Q: What does ML-r2SCAN give for sodium silver cadmium selenide (NaAgCdSe2) (P3m1, no. 156) (remark: without LO-TO splitting)?
A: The maximum zone-center phonon frequency (no LO-TO splitting) is 187 cm-1.